Surrogate-model predictions

At the surrogate HSE06 level, a nearest-neighbor pair of a Cr_i interstitial and a Li atom occupying a Ga site in beta-Ga2O3 (C2/m) shows an energy lowering upon pairing, Li_Ga(-2) + Cr_i(+2) → Li_Ga–Cr_i(0) of 2.75 eV.
At the ML-estimated HSE06 level, the Mg_Si-O_i pair in α-quartz SiO2 shows a binding energy of the neutral pair of 2.5 eV.
According to surrogate HSE06, interstitial Cu next to interstitial H in monoclinic HfO2 has a binding energy for Cu_i(+1) + H_i(-1) → Cu_i–H_i(0) of 0.84 eV.
At the surrogate HSE06 level, La at a B site paired with Sr replacing a B atom in h-BN (P63/mmc) shows a binding energy evaluated at the valence band's top of 1.21 eV.